Values estimated by a neural network for materials that may not exist:

1. CrLaO6SrTc (P2_1): ML-r²SCAN+U, with HSE06's ε∞ ε(0) 20.8
2. BePbSe4Sr (Pnnm): ML-DFT-r2SCAN ΔE_f -1.04 eV per atom
3. C12H14N4O5 (I4mm): ML-DFT-r2SCAN high-frequency dielectric constant ε_∞ 2.75
4. CsI4K2Na (P2/m): ML-r²SCAN+rVV10 m_e* 0.35 m_0
5. In2N4W (P2_1/c): ML-DFT-r2SCAN ΔE_f -0.18 eV per atom
6. Sb(0001) on Si2N2O(010) (sinoite structure): ML-r²SCAN+rVV10 (remark: this method failed a lab check) ideal work of separation 0.46 J/m^2
7. BeGeNa2Se4 (I-4): ML-DFT-r2SCAN incompressibility 33.3 GPa
8. PdRu2 (P-3m1), (10-11) slab: ML-DFT-r2SCAN surface energy σ 2.38 J/m^2
9. melt-quenched amorphous aluminum scandium silicon oxynitride (Al0.53Sc0.27Si0.2O0.702N0.598): ML-DFT-r2SCAN (remark: a learned potential made the glass) total dielectric constant (electronic + ionic) 12.2
10. Gd4Si2O7Se3 (P2/c): ML-DFT-r2SCAN effective mass of holes 1.38 m_0
11. BeSn2Ti4V4 (Pmmn), Sn–Ti exchange defect, charge: 0: ML-DFT-r2SCAN ΔE for site exchange of a nearby atom pair 1.04 eV
12. F8Li5Y (Cmmm): ML-DFT-HSE06 estimated band gap 9.83 eV